Neural-network predictions for possibly hypothetical materials (not calculations):

Formula	Symmetry	Method	m_e* [m_e]
PbCd6O8	Fm-3m, #225	ML-r2SCAN	0.168
Cu2Bi7B3O18	R32, #155	ML-r2SCAN	6.2
CsAg3U4Mo2O20	P-1	ML-r2SCAN	30
FrCdRhF6	Imma	ML-r2SCAN	1.86
CH8VN	Pnma	ML-r2SCAN+rVV10	3.8
Al2TeS4	I4/m, #87	ML-r2SCAN	0.92
CeMgF6	Pmm2, #25	ML-r2SCAN+U	48
C13H17NO3	P-1, #2	ML-r2SCAN	7.6
Y4(Te4O10)(SeO4)4	P-1	ML-r2SCAN	2.20
Cs2LiCoP22H12	Pma2, #28	ML-r2SCAN+rVV10	2.68
Gd2AsO2	P-1, #2	ML-r2SCAN	0.78
C12H16S2	Pc, #7	ML-r2SCAN+rVV10	3.2